Machine-learning estimates, not calculations

Q: What does estimated r2SCAN+rVV10 give for cubic SrSe(100)/orthorhombic PtO<sub>2</sub>(110)?
A: The work of separation is 1.22 J/m².

Task: estimate the estimated r2SCAN+rVV10 result for the RuAl(110)/PbO(001) (litharge type) interface (remark: this method failed a lab check: a work of adhesion's change between two substrates).
Answer: work of separation 0.95 J/m²

Q: What does estimated r2SCAN+rVV10 give for cubic TiW(111) [bcc (111)]/cubic Fe<sub>4</sub>N(100)?
A: The work of separation is 5.17 J/m².

Task: estimate the estimated r2SCAN+rVV10 result for tetragonal AgInS<sub>2</sub>(101)/orthorhombic Ag<sub>2</sub>BaSnS<sub>4</sub>(100).
Answer: work of separation 0.64 J/m²

Q: What does estimated r2SCAN+rVV10 give for orthorhombic W<sub>2</sub>C(010)/tetragonal CuGaS<sub>2</sub>(103) (remark: this method failed a lab check: work of separation)?
A: The work of separation is 2.65 J/m².

Q: What does estimated r2SCAN+rVV10 give for cubic FeNi<sub>3</sub>(110)/orthorhombic IrGe(001)?
A: The work of separation is 3.48 J/m².

Task: estimate the estimated r2SCAN+rVV10 result for orthorhombic YGe(010)/rhombohedral NiTiO<sub>3</sub>(0001) (remark: this method failed a lab check: work of separation).
Answer: work of separation 2.47 J/m²

Task: estimate the estimated r2SCAN+rVV10 result for Pmna PdP2O6(010) on Pn-3m Cu2O(110).
Answer: work of separation 1.15 J/m²

Task: estimate the estimated r2SCAN+rVV10 result for P4/nmm LaCuOSe(101) on Fm-3m KH(100).
Answer: work of separation 0.65 J/m²

Task: estimate the estimated r2SCAN+rVV10 result for Ag(111) on Al2SiO5(101) (andalusite structure) (remark: this method failed a lab check: a work of adhesion's change between two substrates).
Answer: work of separation 0.55 J/m²

Q: What does estimated r2SCAN+rVV10 give for Fm-3m NaBr(100) on R3m Sb2TeSe2(0001)?
A: The work of separation is 0.22 J/m².

Task: estimate the estimated r2SCAN+rVV10 result for M'-GdTaO<sub>4</sub>(11-1)/tetragonal Na<sub>2</sub>HgO<sub>2</sub>(001).
Answer: work of separation 0.59 J/m²

Q: What does estimated r2SCAN+rVV10 give for rhombohedral PdCoO<sub>2</sub>(01-12)/orthorhombic Cr<sub>3</sub>C<sub>2</sub>(101)?
A: The work of separation is 3.27 J/m².

Q: What does estimated r2SCAN+rVV10 give for Fm-3m Al(110) on P4/mcc NbTe4(100)?
A: The work of separation is 0.75 J/m².

Q: What does estimated r2SCAN+rVV10 give for Fm-3m KCl(100) on I23 Bi12GeO20(100)?
A: The work of separation is 0.39 J/m².

Task: estimate the estimated r2SCAN+rVV10 result for rock-salt TbAs(100)/cubic LaCd(100).
Answer: work of separation 1.77 J/m²